Machine-learning estimates, not calculations

At the ML-HSE06 level, interstitial Cr next to interstitial F in 4H-SiC shows a stabilization energy of the pair in Cr_i(+2) + F_i(+1) → Cr_i–F_i(+3) of 0.07 eV.